compound, space group, system, functional, remark, result
LuTaO₄ (lutetium tantalate), "P2/c, No. 13", manganese incorporated on the tantalum sublattice, ML-r2SCAN with HSE06 band edges, further charges may be stable, (+/0) level relative to the valence band maximum 1.01 eV
Zn₃Cu/a-ZrO₂ interface, -, -, ML-r2SCAN meta-GGA, a learned potential made the glass, W_sep (unrelaxed) 0.85 J m-2
Sr₃Al₂Se₆, "P1, No. 1", -, ML-HSE06 hybrid DFT, -, high-frequency dielectric constant 4.86
Ti6MnGe, P-4, -, ML-r2SCAN meta-GGA, -, estimated bandgap energy 0.00 eV
Zr₂VB₆, "P6/mmm, No. 191", -, ML-r2SCAN meta-GGA, -, shear modulus G 233 GPa
Cs8CuBAs4S10, P1, "Cu migration by the vacancy mechanism, charge: 1, path: the easiest", ML-r2SCAN on a learned potential's paths, -, diffusion barrier 0.95 eV
Zr₀.₄₅Se₀.₄₁S₀.₁₄ glass, -, -, ML-r2SCAN+rVV10, a learned potential made the glass, mass density ρ_m 5.62 g/cc
Pnma Sr3GeO(100) on Cmcm Gd3NbO7(100), -, -, ML-r2SCAN+rVV10 with HSE06 band edges, 4f levels left out, valence-band offset (Sr₃GeO minus Gd₃NbO₇) 3.94 eV
Ba₃Sr₇Ti₉Co₄O₃₆, "C2/m, No. 12", -, ML-r2SCAN+U and HSE06, -, static k value 97
CaLa₂Bi₁₀O₁₉, "C2, No. 5", "vacancy-mediated calcium self-diffusion, ion charge: 2, path: the easiest", ML-HSE06 on a learned potential's paths, -, diffusion barrier 1.94 eV
Rb4CuSi2O7, P-1, "(10-1) surface, from the bulk band edges", ML-HSE06 hybrid DFT, -, ionization potential 4.33 eV
"interface of Ag₀.₅K₀.₅TaO₃ with LaScO₃, coherently strained to (001)-oriented CaZrO₃", -, -, an ML model of a dielectric-dependent hybrid+SOC, this method failed a lab check, valence-band offset (K₀.₅Ag₀.₅TaO₃ minus LaScO₃) 0.22 eV